These calculated values have been blurred a little, so none is exact

HfZrO4 in Pc, vacant zirconium site, an ordered alloy by approximate HSE06 (remark: v_Zr can rearrange into a lower defect) -> transition level below conduction band (-2/-4) 4.06 eV